| compound | symmetry | system | functional | remark | result |
|---|---|---|---|---|---|
| IrBe3Ca2Cs2F15 | #1 | - | ML-DFT-r2SCAN | - | bulk modulus K 33 GPa |
| ZrNi2O5 | #1 | T/K = 300 | ML-DFT-r2SCAN | - | isotope-pure lattice thermal conductivity (LTC) 6 W/(m K) |
| P2Te3 | #14 | hydrogen interstitial (H(i)) | an ML model of the study of a defect (r2SCAN+rVV10, against HSE06's band edges) | further charges may be stable | defect formation energy (DFE) with E_F at the center of the band gap, under defect-favoring growth conditions 1.3 eV |
| amorphous Al–P–Te–Se (24 at.% Al, 11 at.% P, 20 at.% Te and 45 at.% Se) | - | - | ML-r2SCAN+rVV10 | a learned potential made the glass | mass per unit volume 4.2 g/cm3 |
| ScIn7N8 | Cm | N vacancy | ML-r2SCAN with HSE06 band edges | further charges may be stable | trap level E_t − E_v (0/-) 1.7 eV |
| InxGa1−xSb (x = 0.5)/InxGa1−xSb (x = 0.0625) heterojunction on In0.875Al0.125As(001) | - | - | ML-HSE06 + SOC | this method failed a lab check | conduction band lineup (In0.0625Ga0.9375Sb measured from In0.5Ga0.5Sb) 0.1 eV |
| Ag2MgPdF6 | C2/m | - | ML-DFT-r2SCAN | - | electron effective mass 8 m₀ |
| C10H7FN2O2 | P21 | - | ML-DFT-r2SCAN | - | shear modulus of elasticity 5 GPa |
| Ag2BaNpF8 | C2 | - | ML-DFT-r2SCAN | - | formation energy -3.1 eV/atom |
| SnPb3SeO3 | #160 | neutral missing selenium atom (V(Se)), Se-rich chemical potentials | ML-DFT-r2SCAN | - | formation energy E_f 2.8 eV |
| LaNiCu2 | R3m | - | ML-DFT-r2SCAN | - | estimated VBM–CBM gap 0.0 eV |
| Pt4Cu2Co3Fe7 | #12 | - | ML-DFT-r2SCAN | - | bare plasma frequency ω_pl 5.3 eV |
| Tc4ZrSc | #186 | - | ML-DFT-r2SCAN | - | bulk modulus K 217 GPa |
| ErI8Br7O43 | #15 | - | ML-r2SCAN+rVV10 | - | hole eff. mass 10 m₀ |
| orthorhombic Hf3AlN(021)/trigonal SnS2(0001) stack | - | - | ML-r2SCAN+rVV10 with HSE06 band edges | this method failed a lab check | Schottky barrier height for electrons 0.6 eV |
| amorphous silicon sodium oxide (Na/(Si+Na) = 0.15) | - | - | ML-r2SCAN+rVV10 | a learned potential made the glass | Young's modulus 62 GPa |
| amorphous Ba51Sr40P9 oxide | - | - | ML-DFT-r2SCAN | a learned potential made the glass | static dielectric constant 16 |
| La2SrSi2O8 | #166 | - | ML-DFT-r2SCAN | - | isotropic average of the lattice thermal conductivity tensor at 300 K without isotopic disorder (phonon Boltzmann equation, r2SCAN meta-GGA) 2.2 W/(m K) |
| Al5Sc4Y | #123 | - | ML-DFT-r2SCAN | - | bulk modulus K 77 GPa |
| Ti8Pb8O23 | #6 | - | ML-r2SCAN+U | - | estimated VBM–CBM gap 0.5 eV |
| Au9RhY5 | #79 | - | ML-DFT-r2SCAN | - | electron-phonon resistivity at 300 K 19 micro-ohm cm |
| Ag2LiGe2 | #139 | - | ML-DFT-r2SCAN | - | electron-phonon resistivity at 300 K 13 micro-ohm cm |
| Sn3Zn5Se10O | #14 | - | ML-DFT-r2SCAN | - | high-frequency dielectric constant ε_∞ 6.7 |
| In0.125Ga0.875As0.0625P0.9375/GaP1−xSbx (x = 0.125) heterojunction on GaAs(001) | - | - | ML-HSE06 + SOC | this method failed a lab check | valence band lineup (In0.125Ga0.875As0.0625P0.9375 measured from GaP0.875Sb0.125) -0.2 eV |